ML estimates for real and hypothetical materials (not calculations):

With ML-DD-RSH-CAM, we obtain for a phosphorus substitutional on silicon (P(Si)) in Si3Sn7O20 (space group Cmmm, No. 65) (remark: further charges may be stable) an acceptor level (0/−) above Ev of 5.20 eV.

Calculations on Se on Br's site in PrOBr (space group P4/nmm) with ML-hybrid DFT (HSE06) (remark: further charges may be stable; 4f levels left out) yield an acceptor level (0/−) above Ev of 1.83 eV.

With ML-r²SCAN with HSE06 band edges, we obtain for a tungsten substitutional on niobium (W(Nb)) in Ra2InNbO6 (space group Fm-3m, No. 225) (remark: further charges may be stable) an acceptor level (0/−) above Ev of 4.39 eV.

With ML-hybrid DFT (HSE06), we obtain for an antimony substitutional on tellurium (Sb(Te)) in InSiTe (space group R-3m, No. 166) (remark: further charges may be stable) an acceptor level (0/−) above Ev of 0.05 eV.

Calculations on a nitrogen substitutional on oxygen (N(O)) in magnesium diselenite (MgSe2O5) (space group Pbcn, No. 60) with ML-DD-RSH-CAM (remark: further charges may be stable) yield an acceptor level (0/−) above Ev of 2.14 eV.

With ML-r²SCAN with HSE06 band edges, we obtain for a molybdenum substitutional on rhenium (Mo(Re)) in strontium perrhenate (SrRe2O8) (space group P-3m1, No. 164) (remark: further charges may be stable) an acceptor level (0/−) above Ev of 2.23 eV.

With ML-r²SCAN with HSE06 band edges, we obtain for a nitrogen substitutional on oxygen (N(O)) in Ba5SrO6 (space group C2/m, No. 12) (remark: further charges may be stable) an acceptor level (0/−) above Ev of 2.22 eV.

With ML-r²SCAN+rVV10 with HSE06 band edges, we obtain for Co on Zn's site in HgZn2Te2S (space group Cmc21) (remark: further charges may be stable) an acceptor level (0/−) above Ev of 1.37 eV.

With ML-hybrid DFT (HSE06), we obtain for N on O's site in LuTaO4 (space group C2/c) (remark: further charges may be stable) an acceptor level (0/−) above Ev of 1.91 eV.

With ML-hybrid DFT (HSE06), we obtain for Rh on S's site in ZnS (space group P3m1) (remark: further charges may be stable) an acceptor level (0/−) above Ev of 1.73 eV.

Calculations on a cadmium monovacancy (V(Cd)) in IrCdTlH6 (space group P312, No. 149) with ML-hybrid DFT (HSE06) (remark: further charges may be stable) yield an acceptor level (0/−) above Ev of 0.71 eV.

Calculations on O on Br's site in Cu3P4S3Br3 (space group Pnma) with ML-r²SCAN with HSE06 band edges (remark: further charges may be stable) yield an acceptor level (0/−) above Ev of 1.26 eV.

With ML-hybrid DFT (HSE06), we obtain for a carbon substitutional on oxygen (C(O)) in barium magnesium tungstate (Ba2MgWO6) (space group Fm-3m, No. 225) (remark: further charges may be stable) an acceptor level (0/−) above Ev of 2.85 eV.

With ML-hybrid DFT (HSE06), we obtain for a cadmium monovacancy (V(Cd)) in Ca4CdS5 (space group R3m, No. 160) (remark: further charges may be stable) an acceptor level (0/−) above Ev of 1.26 eV.

With ML-r²SCAN+rVV10 with HSE06 band edges, we obtain for a gallium substitutional on tin (Ga(Sn)) in tin(IV) sulfide (SnS2) (space group P-3m1, No. 164) (remark: further charges may be stable) an acceptor level (0/−) above Ev of 0.74 eV.

Calculations on a carbon substitutional on phosphorus (C(P)) in LaSi2P6 (space group Cmc2_1, No. 36) with ML-hybrid DFT (HSE06) (remark: further charges may be stable) yield an acceptor level (0/−) above Ev of 0.36 eV.

Calculations on a lithium substitutional on magnesium (Li(Mg)) in MgZrN2 (space group R-3m, No. 166) with ML-DD-RSH-CAM (remark: further charges may be stable) yield an acceptor level (0/−) above Ev of 0.00 eV.

With ML-r²SCAN with HSE06 band edges, we obtain for substitutional Sm on the Mg site in tetragonal SrMgSbF (space group P4/nmm, #129) (remark: further charges may be stable; 4f levels left out) an acceptor level (0/−) above Ev of 1.74 eV.

Calculations on a cobalt substitutional on zinc (Co(Zn)) in Li2ZnSiSe4 (space group I-42m, No. 121) with ML-hybrid DFT (HSE06) (remark: further charges may be stable) yield an acceptor level (0/−) above Ev of 2.55 eV.

With ML-r²SCAN+rVV10 with HSE06 band edges, we obtain for As vacancy in Ba2AgPb2AsTe3 (space group P-6m2) (remark: further charges may be stable) an acceptor level (0/−) above Ev of 0.57 eV.

With ML-hybrid DFT (HSE06), we obtain for a magnesium substitutional on indium (Mg(In)) in InAl3P4 (space group P-43m, No. 215) (remark: further charges may be stable) an acceptor level (0/−) above Ev of 0.12 eV.

With ML-DD-RSH-CAM, we obtain for P vacancy in ZnSnAsP (space group I212121) (remark: further charges may be stable) an acceptor level (0/−) above Ev of 0.72 eV.

With ML-DD-RSH-CAM, we obtain for a copper monovacancy (V(Cu)) in Cu2ZnZrTe4 (space group Pmn2_1, No. 31) (remark: further charges may be stable) an acceptor level (0/−) above Ev of 0.01 eV.

Calculations on a carbon substitutional on oxygen (C(O)) in barium orthosilicate (Ba2SiO4) (space group Pnma, No. 62) with ML-hybrid DFT (HSE06) (remark: further charges may be stable) yield an acceptor level (0/−) above Ev of 3.70 eV.

With ML-DD-RSH-CAM, we obtain for a sulfur interstitial (S(i)) in calcium thiocyanate (Ca(SCN)2) (space group C2/c, No. 15) (remark: further charges may be stable) an acceptor level (0/−) above Ev of 3.89 eV.

Calculations on C on As's site in BeSiAsP (space group Cc) with ML-r²SCAN with HSE06 band edges (remark: further charges may be stable) yield an acceptor level (0/−) above Ev of 0.05 eV.

Calculations on F on O's site in BaWO4 (space group I41/a) with ML-hybrid DFT (HSE06) (remark: further charges may be stable) yield an acceptor level (0/−) above Ev of 5.39 eV.

Calculations on Cu on Ta's site in TlTaS3 (space group Pnma) with ML-hybrid DFT (HSE06) (remark: further charges may be stable) yield an acceptor level (0/−) above Ev of 0.45 eV.

Calculations on a lithium substitutional on magnesium (Li(Mg)) in Mg12Sn4S3O28 (space group Pc, No. 7) with ML-r²SCAN with HSE06 band edges (remark: further charges may be stable) yield an acceptor level (0/−) above Ev of 1.40 eV.

Calculations on a copper substitutional on phosphorus (Cu(P)) in GaGeP (space group P3m1, No. 156) with ML-r²SCAN with HSE06 band edges (remark: further charges may be stable) yield an acceptor level (0/−) above Ev of 0.19 eV.

With ML-hybrid DFT (HSE06), we obtain for Al on Ge's site in Pb3GeO5 (space group P21) (remark: further charges may be stable) an acceptor level (0/−) above Ev of 0.42 eV.

Calculations on a cobalt substitutional on niobium (Co(Nb)) in Sr2GaNbO6 (space group I4/m, No. 87) with ML-hybrid DFT (HSE06) (remark: further charges may be stable) yield an acceptor level (0/−) above Ev of 0.92 eV.